glassy Bi22.8In17.2O60 by ML-r²SCAN+rVV10 (remark: a learned potential made the glass) → formation energy per atom (E_form) -1.5 eV per atom